Machine-learning estimates, not calculations

At the ML-r²SCAN+rVV10 level, a Mo<sub>3</sub>Ga(111)/vanadium monoboride (111) junction shows a work of separation of 4.64 J/m². At the ML-r²SCAN+rVV10 level, an iron(110)/iridium monosilicide (010) junction shows a work of separation of 4.19 J/m². According to ML-r²SCAN+rVV10, a boron arsenide (110)/lutetium pyrosilicate (010) junction has a work of separation of 0.44 J/m². At the ML-r²SCAN+rVV10 level, an yttrium tantalate (010)/dicesium trisulfide (110) junction shows a work of separation of 0.45 J/m². At the ML-r²SCAN+rVV10 level, P63/mmc Co(0001) on R-3m Ca2AsI(10-11) (remark: this method failed a lab check: work of separation) shows a work of separation of 1.09 J/m². According to ML-r²SCAN+rVV10, a copper gallium sulfide (110)/aluminum phosphide (110) junction has a work of separation of 1.83 J/m². According to ML-r²SCAN+rVV10, F-43m TbNiSb(100) on I4/mmm Sr2TiO4(001) has a work of separation of 1.15 J/m². At the ML-r²SCAN+rVV10 level, I41/amd Sn(110) on R-3m RbLuO2(10-14) (remark: this method failed a lab check: work of separation) shows a work of separation of 0.53 J/m². At the ML-r²SCAN+rVV10 level, Pnma Sr3SiO(010) on C2/c Ta2O5(111) shows a work of separation of 2.13 J/m². According to ML-r²SCAN+rVV10, a LaZn<sub>5</sub>(0001)/sodium antimonide (10-10) junction (remark: this method failed a lab check: work of separation) has a work of separation of 1.08 J/m². At the ML-r²SCAN+rVV10 level, a Pm(0001)/scandium nitride (100) junction (remark: this method failed a lab check: work of separation) shows a work of separation of 1.72 J/m². At the ML-r²SCAN+rVV10 level, Rh(001) on AlN(10−10) (wurtzite structure) (remark: this method failed its lab check) shows a work of separation of 3.26 J/m². According to ML-r²SCAN+rVV10, P63/mmc NiSb(0001) on C2/c MgGeO3(11-1) (remark: this method failed a lab check: work of separation) has a work of separation of 1.83 J/m². According to ML-r²SCAN+rVV10, P6/mmm NdGa2(10-11) on P6/mmm TaB2(10-12) has a work of separation of 3.09 J/m². According to ML-r²SCAN+rVV10, a dinickel boride (101)/gadolinium niobate (110) junction (remark: this method failed a lab check: work of separation) has a work of separation of 1.33 J/m². According to ML-r²SCAN+rVV10, a dititanium oxide (0001)/MgAg(100) junction has a work of separation of 2.88 J/m².